Estimates, from a fitted model

For each compound: ML-estimated Young's modulus [GPa]; ML-estimated polycrystalline bulk modulus [GPa]
Y2Zr2O7 (yttrium zirconate) | 233 170
LiYb2InGe1.7Sn0.3 | 76 57
Sn3Rh2 | 145 120
V4C7N3S6 | 50 29
K0.04Rb0.96AgTe | 33.8 24
Na2YbNiH8 | 48.6 29
MgNb2C | 216 150
Mn4Pd | 159 100